These calculated values have been blurred a little, so none is exact

## cubic In2O3, vacant In site paired with the F_i defect at nearest-neighbour distance
approximate HSE06 results
remark: v_In–F_i(0) can rearrange into a lower defect; the host may rearrange around v_In–F_i(0); v_In–F_i can rearrange into a lower defect; F_i can rearrange into a lower defect
binding energy, neutral complex from neutral partners: 1.24 eV

## BN, interstitial Ru carrying total charge +2, hexagonal
approximate r2SCAN results
diffusion barrier (within the (0 0 1) plane): 2.31 eV